Compound  Symmetry  Method  Bulk/shear modulus ratio
Ca7Rh2Tl3  Cmmm  ML-r²SCAN  2.18
AgAu5Se3  P-3m1  ML-r2SCAN+rVV10  4.15
Ni4RhFe5  P4/mmm  ML-r²SCAN  2.62
Rh2AlSi  I4/mmm  ML-r²SCAN  3.10